# Output of a DFT surrogate for materials that may not exist (not simulated directly)

Au3BiMg5 (P63/mcm) | ML-DFT-r2SCAN | colour CIELAB (L*) 90.7
In2Sr2Zn3 (Cmcm) | ML-DFT-r2SCAN | colour CIELAB (L*) 81.3
ErFe4Ru (F-43m) | ML-DFT-r2SCAN | colour CIELAB (L*) 81.8
BaGa4H2Ra (R-3m) | ML-DFT-r2SCAN | colour CIELAB (L*) 72.1
Y4AuCSb (Cmcm) | ML-DFT-r2SCAN | colour CIELAB (L*) 69.7
Gd3Hg3Pd3Rh2Sc3 (P4/mmm) | ML-DFT-r2SCAN | colour CIELAB (L*) 75.2
CrLaS3Sr (Cmcm) | ML-r2SCAN+rVV10 | colour CIELAB (L*) 49.0
Rh3Sc2Si5 (Ibam) | ML-DFT-r2SCAN | colour CIELAB (L*) 72.6
TaNi3Mo4 (Pmmm) | ML-DFT-r2SCAN | colour CIELAB (L*) 82.4
GaIn4P2 (Cmmm) | ML-r2SCAN+rVV10 | colour CIELAB (L*) 81.8
Mn3P2 (P-4m2) | ML-DFT-r2SCAN | colour CIELAB (L*) 75.2
Ga4SnZn (P6/mmm) | ML-DFT-r2SCAN | colour CIELAB (L*) 95.9